Surrogate-model predictions

## rutile TiO2, Ba_Ti–V_Ti pair carrying total charge -6
ML-predicted HSE06 results
energy barrier for diffusion (excluding formation): 2.14 eV

## rutile GeO2, 0 state of Cr atom at an interstitial site
ML-predicted r2SCAN results
kinetic barrier to long-range diffusion: 1.11 eV

## bulk hexagonal BN, interstitial Y atoms in charge state +1
ML-r2SCAN results
migration barrier: 0.34 eV

## Si3N4, interstitial Se atom with charge 0, β-phase
ML-r2SCAN results
migration barrier: 0.34 eV

## CdTe [F-43m], interstitially diffusing Au in the +3 charge state, zinc-blende
ML-r2SCAN results
activation energy for migration: 0.84 eV

## In2O3, Nb on the In site paired with a In vacancy [-1], bixbyite
surrogate HSE06 results
migration barrier: 3.08 eV

## WSe2, interstitially diffusing Au [+1], bulk 2H
surrogate r2SCAN results
migration energy: 0.73 eV

## Al2O3 [C2/m], vacancy-mediated Nb_Al (V_Al partner) in charge state -2, θ-phase
ML-r2SCAN results
migration barrier: 2.75 eV

## SiC [P63mc], Au migration by the vacancy mechanism, 4H, on Si's site, paired with a vacancy of Si, charge -1
surrogate r2SCAN results
kinetic barrier to long-range diffusion: 4.03 eV

## Ru, substitutional Hf on the Ru sublattice diffusing with a Ru vacancy, hcp
estimated r2SCAN results
migration energy: 2.53 eV

## ZnSe [F-43m], W on the Zn site paired with a Zn vacancy with charge -1, zinc-blende
ML-predicted r2SCAN results
long-range migration barrier: 1.76 eV

## SiGe, ordered as zinc blende (the real alloy is random), diffusing Zr interstitials with charge +2
ML-estimated HSE06 results
diffusion barrier: 2 eV

## SnO2, -3 state of Sb on the Sn site paired with a Sn vacancy, rutile
ML-estimated r2SCAN results
kinetic barrier to long-range diffusion: 3.09 eV

## BeO [P63mc], 0 state of Se(O) diffusing via V(O), wurtzite
surrogate r2SCAN results
kinetic barrier to long-range diffusion: 5.34 eV

## BAs [F-43m], diffusing Ge interstitials carrying total charge 0, zinc-blende
estimated r2SCAN results
migration barrier: 1.35 eV

## ZnTe, Hf substituting Zn and migrating via a Zn vacancy [-1], zinc-blende
estimated HSE06 results
long-range migration barrier: 1.53 eV